Within ML-r²SCAN, Ca5As3F in P63/mcm is found to have a static dielectric constant κ of 28. SnMgCuLiS4 in Pc was studied in ML-r2SCAN and r2SCAN+rVV10, where its static dielectric constant κ equals 8. Within ML-r²SCAN, ordered Ba0.5Ca0.5ZrN2 in P4mm is found to have a static dielectric constant κ of 32. Sb2AsSe2 in C2/m was studied in ML-r2SCAN and r2SCAN+rVV10, where its static dielectric constant κ equals 60. Within ML-r²SCAN, KSbP2Se6 in P21 is found to have a static dielectric constant κ of 14. C4H6N2O4S in P-1 was studied in ML-r²SCAN, where its static dielectric constant κ equals 4.3. Within ML-r2SCAN and r2SCAN+rVV10, Ba6Te5O in C2/m is found to have a static dielectric constant κ of 14. Within ML-HSE, U2Nb2O11 (uranium niobium oxide) in P21/c is found to have a static dielectric constant κ of 22. BaSe2O7 in P-1 was studied in ML-r²SCAN, where its static dielectric constant κ equals 7. Within ML-r²SCAN, MgMo2Cl10O10 in Pc is found to have a static dielectric constant κ of 5.9. ordered CsGaTe1.5Se0.5 in C2 was studied in ML-r2SCAN and r2SCAN+rVV10, where its static dielectric constant κ equals 8. HgUO4 (mercury uranium oxide) in P2/c was studied in ML-HSEsol, where its static dielectric constant κ equals 13. Within ML-r2SCAN and r2SCAN+rVV10, Au2SnSe5 (gold tin selenide) in P1 is found to have a static dielectric constant κ of 12. ordered Cs0.5Rb0.5F in R3c was studied in ML-r²SCAN, where its static dielectric constant κ equals 7. Within ML-r²SCAN, Zr2Pd2InAs (zirconium palladium indium arsenide) in I-42d is found to have a static dielectric constant κ of 25. ZrSrSi3O9 in P-6c2 was studied in ML-r²SCAN, where its static dielectric constant κ equals 8. K3LaO3 (potassium lanthanum oxide) in C2/c was studied in ML-r2SCAN+U and HSE06, where its static dielectric constant κ equals 10. Within ML-r2SCAN+U, CoGdO3 (cobalt gadolinium oxide) in R-3c is found to have a static dielectric constant κ of 26. Within ML-PBEsol+U, LaAg2F8 (lanthanum silver fluoride) in C2 is found to have a static dielectric constant κ of 10. RbSc13Ti6S32 (rubidium scandium titanium sulfide) in P-1 was studied in ML-r2SCAN and r2SCAN+rVV10, where its static dielectric constant κ equals 26. Within ML-r2SCAN+U and HSE06, FeTlAlCsO4 in R-3m is found to have a static dielectric constant κ of 12. Within ML-r2SCAN+U and HSE06, Mn4Ba3Si3O12Se in P-43n is found to have a static dielectric constant κ of 10. Within ML-r2SCAN+rVV10, TlPbBr3 (thallium lead bromide) in R3c is found to have a static dielectric constant κ of 17. SnCr6Na6Sb2S18 in C2/m was studied in ML-r2SCAN and r2SCAN+rVV10, where its static dielectric constant κ equals 14.